Approximate values from a learned model for materials that may not exist (not calculations):

Calculations on aluminum containing dissolved selenium at 900 kelvin with ML-r²SCAN yield a free energy of grain boundary segregation of -0.87 eV. Calculations on CdCo₂PO₃N [Pmn2₁] with an ML model of a calculation of effective masses (r2SCAN on HSE06's structure, without spin-orbit coupling) yield an average hole effective mass of 2.93 mₑ. Calculations on Pm-3m SrTiO3(100) on Fm-3m KCl(100) with ML-r2SCAN+rVV10 with HSE06 band edges yield a valence band offset ΔEv (positive if lower in KCl) of 0.58 eV. With ML-r2SCAN+U, we obtain for Ba3PaTi6N2O12 [P-3m1] a ħω_p of 1.80 eV. Calculations on Rh3V2Se2 [R-3m] with ML-r²SCAN yield a room-temperature resistivity of 97 μΩ cm. With an ML model of the study of adsorption in HSE06+D4 (starting from r2SCAN's structures), we obtain for the (301) surface of CuPd6Zn2 [P42/mnm] an energy of adsorption of hydrogen from D4-corrected HSE06 of -0.73 eV. With ML-r2SCAN+U, we obtain for Cu₅Te₃Pd₅Se₂O₃₀ [P3̄1c] (remark: without LO-TO splitting) a highest Γ-point phonon frequency of 746 cm^-1. With ML-r2SCAN+rVV10, we obtain for the (221) surface of ScIr [Pm-3m] a work function φ of 3.70 eV. With ML-HSE06 with spin-orbit coupling where it matters, over all directions, we obtain for Zn2AlPN4 [I-42m] a conduction-band effective mass of 0.36 mₑ. Calculations on HfO₂ with a crystalline Ti₃Ta overlayer, with 2 O/nm² at the interface with ML-r²SCAN (remark: a learned potential made the glass) yield a work of separation W_sep without relaxation of 4.19 J/m2. With ML-r²SCAN, we obtain for HfRh on a CdTe (001) substrate a specific interface energy γi of 0.45 J/m2. With ML-r²SCAN, we obtain for amorphous Nb67N18Ge15 oxide (remark: a learned potential made the glass) an ε(0) of 18.6. Calculations on Bi₂HoO₄I [P4/mmm] with ML-r2SCAN and PBEsol yield an optical dielectric constant of 6.60. Calculations on AlFe₃Hf₂ [P222₁] with ML-PBEsol yield a formation energy per atom of -0.37 eV atom⁻¹. With ML-r²SCAN, we obtain for Ga₃RhCa₂ [R3m] a shear modulus of 40.5 GPa. With ML-r2SCAN+rVV10, we obtain for Pnma ScAlO3(100) on Cm InGa3N4(010) [wurtzite (11-20)] (remark: this method failed a lab check) a work of separation of 1.73 J/m2. Calculations on HfO₂ with a largely disordered Mg₃Mo overlayer with ML-r²SCAN (remark: a learned potential made the glass; this method failed a lab check) yield a gate electrode EWF of 3.44 eV. Calculations on amorphous zinc zirconium oxide (Zr/(Zn+Zr) = 0.19) with ML-r²SCAN (remark: a learned potential made the glass) yield an ε(0) of 15.4. Calculations on Pr₃K₉Si₁₂O₃₂F₂ [P1̄] with ML-r²SCAN yield a formation energy per atom of -3.02 eV atom⁻¹. Calculations on ZnWO₄ (010) (P2/c) contacted by WTe₂ (001) (Pmn2₁) with ML-r2SCAN+rVV10 with HSE06 band edges (remark: this method failed a lab check) yield a barrier height ΦBn of 1.12 eV. With ML-r²SCAN, we obtain for ZnSrO₂ [Pmmn] (remark: without LO-TO splitting) a highest Γ-point phonon frequency of 587 cm^-1. Calculations on Pd₂RuTi₃ [P4/mmm] with ML-r²SCAN yield a ħω_p of 3.92 eV. Calculations on BaMgC₂O₆(101̄0) surface [P321] (from the bulk band edges) with ML-HSE06 yield an ionisation energy of 7.73 eV. With an ML model of a learned potential, we obtain for amorphous S31As18Se51 a ρ_mass of 3.53 g/cc.